Surrogate-model predictions

An interstitial vanadium atom complexed with aluminum on a lattice site in C (carbon) in Fd-3m was studied in estimated hybrid DFT (HSE06) (remark: shallow levels aren't counted), where its acceptor level (−1/0) above Ev equals 4.65 eV. A vacancy of C next to interstitial F in 4H-SiC in P63mc was studied in ML-hybrid DFT (HSE06), where its pair binding energy for V_C•• + F_i′ -> (V_C–F_i)• (isolated defects minus complex) equals 2.82 eV. Within ML-estimated hybrid DFT (HSE06), zirconium replacing silicon complexed with niobium replacing silicon in alpha-quartz silica is found to have a pair binding energy for Nb_Si× + Zr_Si× -> (Nb_Si–Zr_Si)× (isolated defects minus complex) of 0.25 eV. Within surrogate DFT (r2SCAN), Hf migration by the interstitial mechanism in Si3N4 in P63/m (β-phase, charge +4) is found to have a migration barrier of 0.78 eV. Within ML-predicted hybrid DFT (HSE06), Ca on Zr's site next to Fe on Zr's site in monoclinic ZrO2 in P21/c (remark: shallow levels aren't counted) is found to have a donor level (0/+1) above Ev of 0.72 eV. Within ML-estimated hybrid DFT (HSE06), an interstitial hydrogen atom complexed with tellurium replacing nitrogen in AlN (aluminum nitride) (remark: shallow levels aren't counted) is found to have a transition level (0/+2) above Ev of 2.67 eV. Magnesium replacing indium complexed with iodine replacing oxygen in bixbyite indium oxide in Ia-3 was studied in surrogate hybrid DFT (HSE06), where its pair binding energy for I_O•• + Mg_In× -> (I_O–Mg_In)•• (isolated defects minus complex) equals 2.05 eV. Within surrogate hybrid DFT (HSE06), an interstitial vanadium atom complexed with hafnium replacing aluminum in alpha-alumina in R-3c is found to have a pair binding energy for Hf_Al× + vanadium_i′ -> (Hf_Al–vanadium_i)′ (isolated defects minus complex) of 2.19 eV. Ag on Si's site next to interstitial Fe in diamond cubic Si in Fd-3m was studied in ML-estimated hybrid DFT (HSE06), where its pair binding energy for neutral pair from neutral constituents (isolated defects minus complex) equals 1.07 eV. Within estimated hybrid DFT (HSE06), an interstitial nitrogen atom complexed with lutetium replacing hafnium in monoclinic hafnium oxide in P2_1/c (remark: shallow levels aren't counted) is found to have an acceptor level (−1/0) below Ec of 2.86 eV. An interstitial carbon atom complexed with an oxygen monovacancy in MgO (magnesium oxide) was studied in ML-predicted hybrid DFT (HSE06), where its pair binding energy for V_O× + C_i′′ -> (V_O–C_i)′′ (isolated defects minus complex) equals 1.55 eV. Within ML-hybrid DFT (HSE06), In on Ga's site next to Ta on Ga's site in zinc-blende GaAs in F-43m is found to have a pair binding energy for Fermi level at the conduction band minimum (isolated defects minus complex) of 0.06 eV. Within ML-hybrid DFT (HSE06), yttrium replacing germanium complexed with lithium replacing germanium in α-quartz germanium dioxide in P3_121 (remark: shallow levels aren't counted) is found to have a double acceptor level (−2/−1) above Ev of 3.18 eV. A nitrogen monovacancy complexed with magnesium replacing gallium in GaN (gallium nitride) was studied in estimated hybrid DFT (HSE06), where its pair binding energy for Mg_Ga′ + V_N••• -> (Mg_Ga–V_N)•• (isolated defects minus complex) equals 1.63 eV. Within ML-hybrid DFT (HSE06), an interstitial vanadium atom complexed with an interstitial sodium atom in Si2N2O (disilicon dinitride oxide) in Cmc2_1 (remark: shallow levels aren't counted) is found to have a double donor level (+1/+2) above Ev of 3.28 eV. Indium replacing gallium complexed with copper replacing gallium in monoclinic gallium oxide was studied in ML-hybrid DFT (HSE06) (remark: shallow levels aren't counted), where its double donor level (+1/+2) above Ev equals 0.18 eV.